# Machine-learning estimates for materials that may not exist (not simulated directly)

| formula | space group | case | method | remark | result |
|---|---|---|---|---|---|
| melt-quenched amorphous silicon boron oxynitride (B/(Si+B) = 0.32, N/(N+O) = 0.29) | - | - | ML-r2SCAN+rVV10 | a learned potential made the glass | density ρ 2.28 g/cm^3 |
| HfN on O-terminated diamond(111) | - | - | ML-r2SCAN with HSE06 band edges | this method failed a lab check | Schottky barrier to the conduction band 3.87 eV |
| tetragonal Ti₃Sn₂O₁₀ | P4̄2₁m | - | ML-r²SCAN | - | electronic dielectric constant 5.67 |
| Pt₂Ga₃ on InP(110) | - | - | ML-r²SCAN | - | specific interface energy γ_i 0.73 J/m^2 |
| rhombohedral Mg₄ZrMo₂O₁₂ | R3̄m | - | ML-r2SCAN+U | - | E_form -2.65 eV atom⁻¹ |
| orthorhombic cadmium dibromide | Ibam | - | ML-HSE06+D3 | - | predicted energy band gap 3.93 eV |
| rhombohedral RhScO₃ | R3̄c | - | ML-r²SCAN | - | lattice contribution to the thermal conductivity at 300 K (directional average, single isotope per element, r2SCAN + BTE) 21.1 W/(m K) |
| Ag4SiO4 | P42/n | (110) surface, from the bulk band edges | ML-HSE06 | - | ionisation energy 5.43 eV |